Surrogate-model predictions

crystal; space group; case; functional; remark; result
diamond-cubic Ge; Fd-3m; Na on Ge's site next to P on Ge's site; ML-estimated hybrid DFT (HSE06); shallow levels aren't counted; transition level above valence band (0/-1) 0.31 eV
zinc-blende SiGe; F-43m; Sb on Si's site next to Zn on Ge's site, an ordered alloy; ML-predicted hybrid DFT (HSE06); -; binding energy (positive if they attract) (between neutral defects) 2.05 eV
AlAs; -; diffusion of the C(Al)-V(Al) complex, q=-2; estimated DFT (r2SCAN); -; migration barrier 2.73 eV
beta-Ga2O3; #12; carbon–silver defect pair (C(i)–Ag(Ga)); ML-hybrid DFT (HSE06); shallow levels aren't counted; transition level above valence band (+2/+1) 0.85 eV
sapphire (Al2O3); -; silicon–phosphorus defect pair (Si(Al)–P(Al)); ML-estimated hybrid DFT (HSE06); shallow levels aren't counted; transition level above valence band (-1/-3) 6.79 eV
alpha-quartz O2Si; -; iron–vacancy defect pair (Fe(i)–V(O)); ML-hybrid DFT (HSE06); shallow levels aren't counted; transition level below conduction band (+4/+3) 7.46 eV
InP; -; rhenium–copper defect pair (Re(In)–Cu(In)); ML-estimated hybrid DFT (HSE06); -; binding energy (positive if they attract) (Cu_In(-2) + Re_In(+1) → Cu_In–Re_In(-1)) 0.62 eV
BAs; F-43m; Hf migration by the vacancy mechanism, zinc-blende, on B's site, paired with a vacancy of B, charge -1; estimated DFT (r2SCAN); -; migration barrier 3.59 eV